Estimated by a model fitted to DFT

According to surrogate HSE06 hybrid DFT, the complex formed by a beryllium-for-gallium substitution and vanadium in an interstitial position in beta-Ga$_{2}$O$_{3}$ (remark: shallow levels aren't counted) has a transition level above valence band (+2/+1) of 2.63 eV. According to estimated HSE06 hybrid DFT, the complex formed by a gallium-for-yttrium substitution and a selenium-for-oxygen substitution in C-type Y$_{2}$O$_{3}$ (remark: shallow levels aren't counted) has a transition level below conduction band (+2/0) of 4.13 eV. At the ML-r2SCAN meta-GGA level, Fe$_{i}$ migration in rutile TiO$_{2}$ [#136] (q = +2) shows a migration barrier of 1.26 eV. At the ML-HSE06 hybrid DFT level, the complex formed by a zinc-for-germanium substitution and a vacancy on the germanium sublattice in alpha-quartz GeO$_{2}$ (remark: shallow levels aren't counted) shows a transition level above valence band (+1/0) of 0.9 eV. According to ML-estimated HSE06 hybrid DFT, P$_{i}$ migration in zinc telluride ZnTe (q = -1) has a migration barrier of 0.72 eV. According to estimated HSE06 hybrid DFT, S migration by the interstitial mechanism in SiO2 [P3221] (α-quartz, charge +1) has a migration barrier of 0.73 eV. At the ML-estimated HSE06 hybrid DFT level, the complex formed by an aluminum-for-silicon substitution and a chlorine-for-carbon substitution in 4H-SiC (remark: shallow levels aren't counted) shows a transition level above valence band (+2/+1) of 2.24 eV. At the ML-HSE06 hybrid DFT level, Si on Ga's site next to Sr on Ga's site in zinc-blende GaAs [F-43m] shows a binding energy (positive if they attract) (between neutral defects) of 1.7 eV. At the surrogate HSE06 hybrid DFT level, interstitial F next to interstitial Fe in monoclinic ZrO2 [P21/c] shows a binding energy (positive if they attract) (F_i(-1) + Fe_i(-1) → F_i–Fe_i(-2)) of 0.17 eV. According to ML-HSE06 hybrid DFT, the complex formed by a tin-for-indium substitution and a strontium-for-gallium substitution in CuAu-I ordered In$_{0.5}$Ga$_{0.5}$As [#115] (chemically ordered alloy) has a binding energy (positive if they attract) (Sn_In(+1) + Sr_Ga(-1) → Sn_In–Sr_Ga(0)) of 0.32 eV. At the ML-HSE06 hybrid DFT level, Se on C's site next to interstitial N in C [Fd-3m] shows a binding energy (positive if they attract) (Se_C(+1) + N_i(-1) → Se_C–N_i(0)) of 2.58 eV. According to ML-HSE06 hybrid DFT, the complex formed by an aluminum-for-hafnium substitution and an oxygen interstitial in monoclinic HfO$_{2}$ [#14] (remark: shallow levels aren't counted) has a transition level above valence band (-1/-3) of 2.78 eV. According to surrogate HSE06 hybrid DFT, C on O's site next to Fe on Zn's site in wurtzite ZnO [P63mc] has a binding energy (positive if they attract) (between neutral defects) of 1.22 eV. At the ML-estimated HSE06 hybrid DFT level, the complex formed by a scandium-for-aluminum substitution and potassium in an interstitial position in aluminum nitride AlN (remark: shallow levels aren't counted) shows a transition level above valence band (+1/-1) of 5.24 eV. According to ML-predicted HSE06 hybrid DFT, the complex formed by substitutional nitrogen and substitutional tellurium in Ge has a binding energy (positive if they attract) (N_Ge(-1) + Te_Ge(+2) → N_Ge–Te_Ge(+1)) of 1.77 eV. According to estimated HSE06 hybrid DFT, K on Sc's site next to Zr on Sc's site in cubic Sc2O3 [Ia-3] (remark: shallow levels aren't counted) has a transition level above valence band (-1/-3) of 5.63 eV. At the surrogate HSE06 hybrid DFT level, the complex formed by a potassium-for-aluminum substitution and a titanium-for-aluminum substitution in α-Al$_{2}$O$_{3}$ [#167] (remark: shallow levels aren't counted) shows a transition level above valence band (-1/-2) of 5.24 eV. According to ML-HSE06 hybrid DFT, the complex formed by a tellurium-for-nitrogen substitution and hydrogen in an interstitial position in sinoite (Si$_{2}$N$_{2}$O) (remark: shallow levels aren't counted) has a transition level above valence band (0/-2) of 5.95 eV. At the surrogate HSE06 hybrid DFT level, the complex formed by a selenium-for-oxygen substitution and iron in an interstitial position in tetragonal rutile SnO$_{2}$ shows a binding energy (positive if they attract) (Fermi level at the valence band's top) of -2.03 eV. According to estimated HSE06 hybrid DFT, Re on Zr's site next to a vacancy of O in HfZrO4 [Pc] (an ordered alloy) (remark: shallow levels aren't counted) has a transition level below conduction band (-1/-2) of 0.86 eV. At the estimated HSE06 hybrid DFT level, As on O's site next to In on Si's site in HfSiO4 [I41/amd] (remark: shallow levels aren't counted) shows a transition level above valence band (-1/-2) of 3.75 eV. According to estimated HSE06 hybrid DFT, the complex formed by a calcium-for-gallium substitution and a tungsten-for-indium substitution in indium gallium zinc oxide InGaZnO$_{4}$ [#10] (chemically ordered alloy) has a binding energy (positive if they attract) (between neutral defects) of 2.87 eV. According to ML-HSE06 hybrid DFT, the complex formed by substitutional bismuth and manganese in an interstitial position in Si has a binding energy (positive if they attract) (Bi_Si(+1) + Mn_i(+1) → Bi_Si–Mn_i(+2)) of -0.16 eV. At the estimated HSE06 hybrid DFT level, B on Si's site next to C on Si's site in beta-Si3N4 [P63/m] shows a binding energy (positive if they attract) (B_Si(-1) + C_Si(-2) → B_Si–C_Si(-3)) of -0.6 eV. According to ML-estimated HSE06 hybrid DFT, the complex formed by a phosphorus-for-calcium substitution and a strontium-for-calcium substitution in fluorite CaF$_{2}$ has a binding energy (positive if they attract) (P_Ca(+3) + Sr_Ca(0) → P_Ca–Sr_Ca(+3)) of 0.4 eV. According to ML-predicted HSE06 hybrid DFT, the complex formed by an arsenic-for-indium substitution and a bromine-for-oxygen substitution in c-In$_{2}$O$_{3}$ has a binding energy (positive if they attract) (As_In(+2) + Br_O(+3) → As_In–Br_O(+5)) of -1.17 eV. According to ML-r2SCAN meta-GGA, the niobium–vacancy pair moving on the gallium sublattice in gallium nitride GaN (q = -2) has a migration barrier of 2.44 eV. At the ML-estimated HSE06 hybrid DFT level, As on O's site next to interstitial H in MgO [Fm-3m] (remark: shallow levels aren't counted) shows a transition level above valence band (+3/+2) of 0.67 eV. At the estimated r2SCAN meta-GGA level, La$_{i}$ migration in hexagonal BN [#194] (q = +3) shows a migration barrier of 0.81 eV. According to ML-predicted HSE06 hybrid DFT, the complex formed by a germanium-for-cerium substitution and a titanium-for-cerium substitution in ceria (CeO$_{2}$) [#225] has a binding energy (positive if they attract) (Ge_Ce(-2) + Ti_Ce(0) → Ge_Ce–Ti_Ce(-2)) of 0.32 eV. At the ML-HSE06 hybrid DFT level, the complex formed by a cadmium-for-lanthanum substitution and a nitrogen-for-oxygen substitution in hexagonal La$_{2}$O$_{3}$ (remark: shallow levels aren't counted) shows a transition level above valence band (+3/+2) of 1.96 eV. According to ML-estimated HSE06 hybrid DFT, the complex formed by a boron-for-silicon substitution and sodium in an interstitial position in zircon (ZrSiO$_{4}$) has a binding energy (positive if they attract) (B_Si(-1) + Na_i(+1) → B_Si–Na_i(0)) of 0.91 eV.